Estimated by a model fitted to DFT

With ML-predicted r2SCAN+rVV10, we obtain for Pm-3m RuAl(110) on I41md TaP(103) a separation work of 3.7 J/m2.